The following values are all machine-learning estimates of the named functional's results, rather than calculations or measurements. Some random noise has been added.

Surrogate HSE06 predicts the binding energy (cost of moving the two defects far apart, all species neutral) for Se occupying one Si site immediately neighbouring substitutional Ca on the Si site in silicon to be 2.8 eV.
Within the surrogate HSE06 approximation, the pairwise binding energy for a single F interstitial with Au substituting for N as its nearest neighbour in orthorhombic Si2N2O (remark: all defects neutral) takes the value 2.84 eV.
As for TiAl(101) deposited over 9.8e14 atoms/cm² of P on Hf-ended SrHfO3(101) (orthorhombic perovskite structure) (remark: not checked against measurements), the relaxed work of separation (impurity left on the energetically preferred surface) with surrogate r2SCAN comes out at about 0.6 J/m2.
The entry for a layer of Pt(111) on a substrate of wurtzite-type ZnO(11-20) with C at a dose of 2.3e14 cm^-2 sandwiched between them (remark: this method failed a lab check: a work of adhesion's change between two substrates) records the surrogate r2SCAN+rVV10 work of separation as 1.75 J/m2.
The surrogate HSE06 data give the sequential binding energy (energy with which the preformed neutral cluster holds one further neutral interstitial) for a cluster of one Ge substituted next to a vacancy in silicon after capturing a single Ti interstitial as 2.98 eV.
Applied to the Sc_Cu substitutional defect and substitutional Si on the O site on neighbouring sites in cuprite Cu2O, surrogate HSE06 gives the association energy (energy released on pairing, with all species neutral) as 0.8 eV.
With surrogate HSE06, the binding energy (drop in energy from two distant neutral defects to one neutral pair) for a pair of adjacent defects in zinc-blende GaSb comprising the Ta interstitial and interstitial Cl is about 0.9 eV.
This section concerns substitutional As on the Se site paired with Zr occupying one Zn site at nearest-neighbour distance in zinc-blende ZnSe, whose defect-pair binding energy (all species neutral, positive for attraction) in surrogate HSE06 is 2.92 eV.
Evaluating the energy of segregation (dopant at the optimal interface site minus dopant in the semiconductor) for a single Cu interstitial at the interface of Ta3Sn on Si(111) (remark: an idealized interface) with surrogate r2SCAN gives -1.62 eV.
